Task: estimate the ML-r²SCAN+rVV10 result for monolayer PtS2 on Y(0001).
Answer: ideal work of separation (unrelaxed) 4.6 J m⁻²

Q: What does ML-r²SCAN+rVV10 give for ML h-BN in contact with NiAl(110)?
A: The ideal work of separation (unrelaxed) is 0.3 J m⁻².

Q: What does ML-r²SCAN+rVV10 give for monolayer arsenene on VTe2?
A: The ideal work of separation (unrelaxed) is 0.3 J m⁻².

Task: estimate the ML-r²SCAN+rVV10 result for monolayer PtTe2 on PtTe.
Answer: ideal work of separation (unrelaxed) 0.4 J m⁻²

Q: What does ML-r²SCAN+rVV10 give for ML h-BN in contact with RuAl(110)?
A: The ideal work of separation (unrelaxed) is 0.4 J m⁻².

Task: estimate the ML-r²SCAN+rVV10 result for ML GaSe in contact with TiC(100).
Answer: ideal work of separation (unrelaxed) 0.4 J m⁻²

Task: estimate the ML-r²SCAN+rVV10 result for ML PdS2 in contact with Os(0001).
Answer: ideal work of separation (unrelaxed) 2.8 J m⁻²

Q: What does ML-r²SCAN+rVV10 give for ML GeS in contact with Pb(100)?
A: The ideal work of separation (unrelaxed) is 0.4 J m⁻².